Estimates, from a fitted model

Columns: ML-estimated atomic volume [Å³]; ML-estimated melting point [kelvin]
BaGaSnH = 24, 923
Mn3AuY = 17.8, 1523
rhombohedral Na2TiI6O18 (R-3) = 14.7, 757
K5La3Zn3Se10 = 30, 1284
Cs3La3Ge2Te6O28 = 15.8, 1464
CuPd3 = 14.1, 1526
GaAs3 = 22, 883
TlNa2Ta2O7 = 13.2, 1520
LiCo2Mo2H3O10 = 11.2, 1002
Gd2Cr2C3 = 13.7, 1911
Pr3EuO6 = 15.9, 2380
Nb2CrO4 = 11.5, 1919
SnTe0.9993I0.0007 = 32, 1084
AgSm(PS3)2 = 22, 1148
ZnCu2InPt4 = 14.6, 1477
Mg2TeBr2O3 = 19.6, 1095
Zr4Bi3Br5O10 = 18.5, 1340
NbGe3P7S19 = 25, 723
triclinic CaBi2O12 (P-1) = 15.9, 692
LiMgB9O15 = 9.7, 1190
PrInBa2O5 = 17.7, 1981
Zr4SbO = 18.9, 2090
NbH3PbSeO4 = 13.3, 849
orthorhombic K3HPtSe2I2O6 (Cmc21) = 21, 760
Dy0.08Ti0.92H3CO5 = 10.1, 704
LaMn4P8 = 15.0, 1529
OCl = 21, 157
FeVH5CO8 = 10.0, 745
NdGa3H6C6N6O3 = 12.7, 809
Ca2Fe11H7O22 = 9.6, 1269
cubic Cr3Tl (Pm-3n) = 14.9, 1516
LaSi4H7SCl2O2 = 17.1, 551